Machine-learning estimates, not calculations

{"compound": "A-La₂O₃", "system": "Sb–Sn defect pair (SbLa–SnLa)", "method": "ML-estimated HSE06", "remark": "shallow levels aren't counted", "(+1/+3) thermodynamic transition level above the valence band edge [eV]": 2.87}
{"compound": "β-Si₃N₄", "system": "La–P defect pair (LaSi–PSi)", "method": "ML-HSE06", "remark": "shallow levels aren't counted", "(0/+1) thermodynamic transition level above the valence band edge [eV]": 0.79}
{"compound": "rhombohedral LaAlO₃", "system": "Nb–K defect pair (Nb(La)–Kᵢ)", "method": "ML-estimated HSE06", "remark": "shallow levels aren't counted", "(+1/+2) thermodynamic transition level above the valence band edge [eV]": 3.8}
{"compound": "2H-WSe₂", "system": "Ca–P defect pair (CaW–PSe)", "method": "ML-estimated HSE06", "remark": "shallow levels aren't counted", "(-1/0) thermodynamic transition level above the valence band edge [eV]": 0.35}
{"compound": "monoclinic Ga₂O₃", "system": "F–Ta defect pair (FO–TaGa)", "method": "surrogate HSE06", "remark": "shallow levels aren't counted", "(+2/+3) thermodynamic transition level above the valence band edge [eV]": 2.86}
{"compound": "CaF₂", "space_group": "#225", "system": "S–Y defect pair (SF–YCa)", "method": "surrogate HSE06", "remark": "shallow levels aren't counted", "(+1/+2) thermodynamic transition level above the valence band edge [eV]": 3.18}
{"compound": "GaSb-I", "system": "F–Ga defect pair (FSb–GaSb)", "method": "ML-estimated HSE06", "remark": "shallow levels aren't counted", "(-2/0) thermodynamic transition level above the valence band edge [eV]": 0.6}
{"compound": "monoclinic HfO2", "space_group": "P21/c", "system": "F on O's site next to interstitial Cu", "method": "ML-estimated HSE06", "remark": "shallow levels aren't counted", "(-2/0) thermodynamic transition level above the valence band edge [eV]": 5.37}
{"compound": "h-BN", "space_group": "#194", "system": "Fe–vacancy defect pair (FeB–VB)", "method": "ML-estimated HSE06", "remark": "shallow levels aren't counted", "(-2/-1) thermodynamic transition level above the valence band edge [eV]": 3.61}
{"compound": "cuprite (Cu₂O)", "system": "Ag–F defect pair (AgCu–FO)", "method": "surrogate HSE06", "remark": "shallow levels aren't counted", "(0/+1) thermodynamic transition level above the valence band edge [eV]": 0.8}
{"compound": "zinc-blende GaAs", "space_group": "#216", "system": "Ga–Y defect pair (GaAs–YGa)", "method": "ML-estimated HSE06", "remark": "shallow levels aren't counted", "(-2/-1) thermodynamic transition level above the valence band edge [eV]": 0.9}
{"compound": "3C-SiC", "space_group": "#216", "system": "F–O defect pair (F(Si)–Oᵢ)", "method": "surrogate HSE06", "remark": "shallow levels aren't counted", "(0/+1) thermodynamic transition level above the valence band edge [eV]": 1.65}
{"compound": "wurtzite AlN", "space_group": "#186", "system": "Sn–H defect pair (Sn(Al)–Hᵢ)", "method": "surrogate HSE06", "remark": "shallow levels aren't counted", "(-2/0) thermodynamic transition level above the valence band edge [eV]": 5.11}
{"compound": "zinc-blende SiGe", "space_group": "F-43m", "system": "Bi on Si's site next to interstitial C, an ordered alloy", "method": "ML-predicted HSE06", "remark": "shallow levels aren't counted", "(-1/0) thermodynamic transition level above the valence band edge [eV]": 0.65}
{"compound": "molybdenite (MoS₂)", "space_group": "#194", "system": "Li at an interstitial site complexed with vanadium at an interstitial site", "method": "estimated HSE06", "remark": "shallow levels aren't counted", "(+1/+2) thermodynamic transition level above the valence band edge [eV]": 0.84}
{"compound": "MgO", "space_group": "#225", "system": "In–Te defect pair (InMg–TeO)", "method": "estimated HSE06", "remark": "shallow levels aren't counted", "(+1/+2) thermodynamic transition level above the valence band edge [eV]": 1.02}